# Predictions of a model fitted to DFT

At the ML-r²SCAN+rVV10 with HSE06 band edges level, SiC(100) [F-43m] on a cubic CaS(100) substrate shows a valence offset (film less substrate) of 1.15 eV.

At the ML-r²SCAN+rVV10 with HSE06 band edges level, I-42d ZnSnP2(110) on Fd-3m Si(100), fit 3 shows a valence offset (film less substrate) of -0.19 eV.

According to ML-r²SCAN+rVV10 with HSE06 band edges, monoclinic ScTaO4(010) on a rhombohedral NaInSe2(01-12) substrate has a valence offset (film less substrate) of -1.59 eV.

According to ML-r²SCAN+rVV10 with HSE06 band edges, Pn-3m Cu2O(110) on P-3m1 ZrS2(0001) has a valence offset (film less substrate) of 0.64 eV.

According to ML-r²SCAN+rVV10 with HSE06 band edges, Pnma Sr2Si(100) on F-43m ZnSe(110) has a valence offset (film less substrate) of 1.31 eV.

According to ML-r²SCAN+rVV10 with HSE06 band edges, wurtzite-stannite Cu2MgSiSe4(110) on a matlockite-type PbBrF(001) substrate, fit 2 has a valence offset (film less substrate) of 2.34 eV.

At the ML-r²SCAN+rVV10 with HSE06 band edges level, rhombohedral GaF3(01-12) on a rhombohedral LaCuO2(01-12) substrate shows a valence offset (film less substrate) of -5.21 eV.

At the ML-r²SCAN+rVV10 with HSE06 band edges level, tetragonal K2PtCl4(201) on a wurtzite-derived Mg2PN3(100) substrate shows a valence offset (film less substrate) of -1.83 eV.

According to ML-r²SCAN+rVV10 with HSE06 band edges, cubic InSb(100) on a tetragonal HgCdTe2(100) [zincblende (110)] substrate has a valence offset (film less substrate) of 0.44 eV.

According to ML-r²SCAN+rVV10 with HSE06 band edges, rhombohedral Al2O3(11-23) on an orthorhombic GeS(100) substrate has a valence offset (film less substrate) of -2.82 eV.

According to ML-r²SCAN+rVV10 with HSE06 band edges, rhombohedral CaPdF6(01-12) on a monoclinic ScAl3N4(010) [wurtzite (11-20)] substrate has a valence offset (film less substrate) of -2.19 eV.

At the ML-r²SCAN+rVV10 with HSE06 band edges level, R-3m CdCl2(0001) on R-3m NiCl2(0001), fit 2 shows a valence offset (film less substrate) of -0.66 eV.

At the ML-r²SCAN+rVV10 with HSE06 band edges level, R-3 CaSnO3(0001) on Pnma BaCl2(001) shows a valence offset (film less substrate) of 0.15 eV.

At the ML-r²SCAN+rVV10 with HSE06 band edges level, I4/mmm Ba4As2O(001) on R-3c LaAlO3(10-14), fit 3 shows a valence offset (film less substrate) of 3.56 eV.

According to ML-r²SCAN+rVV10 with HSE06 band edges, half-Heusler YPtSb(110) on a trigonal BaMg2Sb2(0001) substrate has a valence offset (film less substrate) of 1.01 eV.

According to ML-r²SCAN+rVV10 with HSE06 band edges, cubic RbCl(110) on a rhombohedral Al2O3(11-23) substrate, fit 2 has a valence offset (film less substrate) of -0.22 eV.

At the ML-r²SCAN+rVV10 with HSE06 band edges level, cubic AgSbF6(110) on a tetragonal CuGaS2(110) substrate shows a valence offset (film less substrate) of -1.94 eV.

According to ML-r²SCAN+rVV10 with HSE06 band edges, P63/mmc InSe(0001) on Pbam Ca2SnO4(010) has a valence offset (film less substrate) of 0.96 eV.

At the ML-r²SCAN+rVV10 with HSE06 band edges level, α-Zn2SiO4(21-31) on a tetragonal CdZnTe2(001) [zincblende (100)] substrate, fit 2 shows a valence offset (film less substrate) of -2.65 eV.

According to ML-r²SCAN+rVV10 with HSE06 band edges, R-3 ZnGeO3(0001) on R3m InSe(0001) has a valence offset (film less substrate) of -1.31 eV.

At the ML-r²SCAN+rVV10 with HSE06 band edges level, cubic LiBr(100) on a hexagonal ZnO(11-20) substrate shows a valence offset (film less substrate) of -0.05 eV.

According to ML-r²SCAN+rVV10 with HSE06 band edges, F-43m BeSe(110) on P3221 SiO2(01-11), fit 3 has a valence offset (film less substrate) of 2.83 eV.

According to ML-r²SCAN+rVV10 with HSE06 band edges, orthorhombic LaGaO3(001) on a cubic TiO2(110) substrate has a valence offset (film less substrate) of -0.56 eV.

According to ML-r²SCAN+rVV10 with HSE06 band edges, rhombohedral BiAlO3(11-20) on a cubic SrTiO3(110) substrate, fit 2 has a valence offset (film less substrate) of 0.09 eV.